formula  method  remark  result
GaAs1−xSbx (x = 0.6875)/AlxGa1−xAs (x = 0.3125) interface on GaAs(001)  ML-HSE06+SOC  this method failed a lab check  conduction band offset E_c(Al0.3125Ga0.6875As) − E_c(GaAs0.3125Sb0.6875) 0.0 eV
GaAs1−xSbx (x = 0.8125)/MgS interface on Si0.875Ge0.125(110)  ML-HSE06+SOC  this method failed a lab check  conduction band offset E_c(MgS) − E_c(GaAs0.1875Sb0.8125) 0.6 eV
ZnxCd1−xSe (x = 0.5625)/Zn0.1875Cd0.1875Mg0.625S0.3125Se0.6875 interface on ZnTe(001)  ML-HSE06+SOC  this method failed a lab check  conduction band offset E_c(Zn0.1875Cd0.1875Mg0.625S0.3125Se0.6875) − E_c(Zn0.5625Cd0.4375Se) 0.6 eV
AlAs/Al0.25Ga0.75As0.375P0.625 interface on GaAs(001)  ML-HSE06+SOC  this method failed a lab check  conduction band offset E_c(Al0.25Ga0.75As0.375P0.625) − E_c(AlAs) 0.1 eV
MgS/Zn0.8125Mg0.1875S0.25Se0.75 interface on GaAs(110)  ML-HSE06+SOC  this method failed a lab check  conduction band offset E_c(Zn0.8125Mg0.1875S0.25Se0.75) − E_c(MgS) -0.6 eV
GaAs/In0.1875Al0.75Ga0.0625As interface on In0.625Ga0.375As(001)  ML-HSE06+SOC  this method failed a lab check  conduction band offset E_c(In0.1875Al0.75Ga0.0625As) − E_c(GaAs) 0.6 eV
Si0.4375Ge0.5625/Si0.40625Ge0.59375 on Sn(001)  ML-HSE06+SOC  this method failed a lab check  conduction band offset E_c(Si0.40625Ge0.59375) − E_c(Si0.4375Ge0.5625) 0.0 eV
MgS1−xTex (x = 0.9375)/CdxMg1−xTe (x = 0.5625) interface on In0.75Al0.25Sb(110)  ML-HSE06+SOC  this method failed a lab check  conduction band offset E_c(Cd0.5625Mg0.4375Te) − E_c(MgS0.0625Te0.9375) -0.4 eV
Si1−xGex (x = 0.875)/Si1−xGex (x = 0.625) interface on Si0.75Ge0.25(110)  ML-HSE06+SOC  this method failed a lab check  conduction band offset E_c(Si0.375Ge0.625) − E_c(Si0.125Ge0.875) 0.0 eV
ZnxCd1−xS (x = 0.5625)/Ge interface on Si(110)  ML-HSE06+SOC  this method failed a lab check  conduction band offset E_c(Ge) − E_c(Zn0.5625Cd0.4375S) 0.1 eV
GaAs1−xPx (x = 0.8125)/Ge interface on GaAs(001)  ML-HSE06+SOC  this method failed a lab check  conduction band offset E_c(Ge) − E_c(GaAs0.1875P0.8125) -0.1 eV
InxGa1−xAs (x = 0.5)/InxAl1−xAs (x = 0.25) interface on In0.125Ga0.875As(001)  ML-HSE06+SOC  this method failed a lab check  conduction band offset E_c(In0.25Al0.75As) − E_c(In0.5Ga0.5As) 0.7 eV